Surrogate-model predictions

{"compound": "monoclinic HfO2", "system": "F_O substitutional defect directly beside one Li atom in place of a host Hf atom", "method": "ML-estimated HSE06", "pair binding energy for a Fermi level at mid-gap [eV]": 1.43}